Machine-learning estimates for real and hypothetical materials (not first-principles results).

[ML-r2SCAN] Mg2SrS3 (Immm), (101) surface, from the bulk band edges: ionisation energy = 4.9 eV
[ML-r2SCAN] Cr15Ir8B6 (Fm-3m): bulk elastic modulus = 199 GPa
[ML-r2SCAN] CsPd5(20-21) surface (P6/mmm): work function Φ = 3.5 eV
[ML-r2SCAN] tristrontium aluminate (Sr3Al2O6) (R3m): effective mass (holes) = 4 m0
[ML-r2SCAN+U] ZnCrNiS4 (Imma) (remark: without LO-TO splitting): highest Γ-point phonon frequency = 395 cm^-1
[ML-r2SCAN+rVV10] CuPdSeTe (I212121), neutral Te monovacancy, Te-rich: energy of formation = 1.9 eV
[ML-r2SCAN+rVV10] Bi3SbTe6 (R-3m): average linear thermal expansion coefficient at 300 K = 14 ppm/°C
[ML-r2SCAN+rVV10] Ba2Ni9Se12Sr (P-31m), at 300 K: lattice thermal conductivity κ_pure of isotopically pure material = 1.3 W/mK
[ML-r2SCAN+rVV10] a-Co62Sc21H17 (at.%, density 2.290 g/cm³) (remark: a learned potential made the glass): formation energy per atom (E_form) = 0.0 eV/atom
[ML-r2SCAN+rVV10] a-(TiO2)0.63(Bi2O3)0.281(B2O3)0.089 (remark: a learned potential made the glass): ρ = 6.2 g/cc
[ML-r2SCAN] a-SiO2/a-HfO2 interface with Ag–In oxide interlayer (cation ratio 75:25) (remark: a learned potential made the glass; this method failed a lab check; the HfO2 is largely crystalline): threshold voltage shift ΔV_th = -0.81 V
[ML-r2SCAN+rVV10] a-Sn12As53Sb10Te25 (at.%) (remark: a learned potential made the glass): ρ = 5.6 g/cc
[ML-r2SCAN+rVV10] amorphous Hf60Cu26Sr14 oxide (remark: a learned potential made the glass): Young's modulus of elasticity = 114 GPa
[ML-HSE06] WSe2 (P63/mmc), W on Se's site (remark: further charges may be stable): (0/+1) CTL above the VBM = 0.6 eV
[ML-HSE06] Mo2Ni6O9 (C2/m): estimated band gap = 2.2 eV
[ML-r2SCAN] GeP4SiZn2 (I-4): ε_∞ (r2SCAN) = 10